# Estimates from a network trained on simulations for known or invented materials

the cubic CaO(100)/orthorhombic AlO2H(100) heterojunction was studied in ML-r²SCAN+rVV10 with HSE06 band edges, where its VBM of the film relative to the substrate equals 1.88 eV.